crystal, symmetry, system, functional, remark, (−/0) defect level above the top of the valence band [eV]
Mg2HfO4, C2/m, F_O, ML-r2SCAN with HSE06 band edges, further charges may be stable, 5.47
RbZn2(HPO4)(PO4), P-1, Ni_Zn, ML-HSE06, further charges may be stable, 4.98
Si, P63/mmc, Nb_Si, ML-r2SCAN with HSE06 band edges, further charges may be stable, 0.81
HfO2, P21/c, O vacancy, ML-r2SCAN, further charges may be stable, 5.31
ordered Sn0.75Ge0.25O2, Immm, Al_Ge, ML-r2SCAN with HSE06 band edges, further charges may be stable, 0.90
ordered AgAl0.5Ga0.5S2, I-4, Th_Ag, ML-r2SCAN with HSE06 band edges, further charges may be stable, 2.72
CuMg2AlSe4, I-42m, V_Se, ML-DD-RSH-CAM, further charges may be stable, 3.36
TlFe(BO3)2, R-3, B_Tl, ML-DD-RSH-CAM, further charges may be stable, 4.06
BiSbO4, C2/c, W_Sb, ML-DD-RSH-CAM, further charges may be stable, 4.48
BiSb3O9, P21/m, C on Bi's site, ML-DD-RSH-CAM, further charges may be stable, 3.54
ordered ZnTe0.5S0.5, Cm, Co_Zn, ML-DD-RSH-CAM, further charges may be stable, 2.04
Sn3O4, P42/mbc, N_O, ML-r2SCAN with HSE06 band edges, further charges may be stable, 0.60
YN, Fm-3m, N_i, ML-r2SCAN with HSE06 band edges, further charges may be stable, 0.85
RbMoN3, Cmcm, N_i, ML-HSE06, further charges may be stable, 1.21
RuSi2, P6222, Sn on Si's site, ML-HSE06, further charges may be stable, 0.68
ordered Hf0.875Ti0.125O2, P1, Nb_Hf, ML-r2SCAN with HSE06 band edges, further charges may be stable, 4.06
BaAg2GeSe4, I222, Sb_Ge, ML-HSE06, further charges may be stable, 0.34
ordered ZnHgSi0.75Sn0.25S4, C2/c, V_Zn, ML-r2SCAN with HSE06 band edges, further charges may be stable, 0.98
Cd5SeS4, I-4m2, Cd vacancy, ML-HSE06, further charges may be stable, 0.99
ordered GeTe0.5Se0.5, R3m, H_i, ML-HSE06, further charges may be stable, 0.00
Y4Si3S12, R3c, V_S, ML-HSE06, further charges may be stable, 3.07
Cu2HgGeS4, Pc, Al on Ge's site, ML-HSE06, further charges may be stable, 0.04
Li3Y2ScS6, P212121, Li_i, ML-r2SCAN+rVV10 with HSE06 band edges, further charges may be stable, 3.06
AuGeP, C2, C_P, ML-HSE06, further charges may be stable, 0.00